At the ML model of a learned potential level, glassy Ga0.13Ge0.25As0.34Te0.08S0.2 shows a mass density (ρ) of 4.49 g/cm^3.

At the ML model of a dielectric-dependent hybrid with spin–orbit coupling level, the interface of PbHfO3 with SrHfO3 on a (001) SrHf0.75Ti0.25O3 substrate (remark: this method failed a lab check) shows a VBM of PbHfO3 relative to SrHfO3 of 1.28 eV.

At the ML-DFT-r2SCAN level, YMg2ScTi2 in R-3 shows a bulk resistivity at room temperature of 114 μΩ·cm.

At the ML-r²SCAN+rVV10 level, the graphite/monolayer BiOI contact shows an energy per unit area to separate the interface into unrelaxed slabs of 0.26 J m-2.

According to ML-DFT-HSE06, Pt24MoAs7Te24 in Cm has an estimated energy gap of 0.00 eV.

At the ML-DFT-r2SCAN level, glassy TaMgOxNy (Ta:Mg = 51:49, O:N = 79:21) (remark: a learned potential made the glass) shows a per-atom formation energy of -2.48 eV/atom.

According to an ML model of a dielectric-dependent hybrid with spin–orbit coupling, the interface of β-Al0.75In0.5Ga0.75O3 with β-(AlxGa1−x)2O3 (x = 0.125) on a (−201) β-Al1.25In0.25Ga0.5O3 substrate (remark: this method failed a lab check) has a CBM of β-Al0.25Ga1.75O3 relative to β-Al0.75In0.5Ga0.75O3 of 0.02 eV.

According to ML-r²SCAN with HSE06 band edges, the Ge(110)–WIr3 interface (remark: this method failed a lab check) has an n-type Schottky barrier height of 0.51 eV.

According to ML-DFT-r2SCAN, Mn2V2Fe2Rh3W3 in R3 has a free-carrier plasma frequency of 2.48 eV.

According to ML-DFT-r2SCAN, Y2Mg3Pd2(010) surface in C2/m has a surface formation energy of 1.12 J m-2.

According to ML-DFT-r2SCAN, TiRhPdGe in P4mm has an estimated energy gap of 0.00 eV.

According to ML-DFT-r2SCAN, CuRh on amorphous ZrO2 (remark: a learned potential made the glass; this method failed a lab check) has a Φm,eff of 4.47 eV.